{"compound": "(100) MoNaCsO₄ surface", "space_group": "I4̄", "method": "ML-r²SCAN", "IP [eV]": 6.93}
{"compound": "Rh₃Pd₉Ag₄La₉Sr₃", "space_group": "C2/m", "method": "ML-r²SCAN", "formation enthalpy [eV per atom]": -0.67}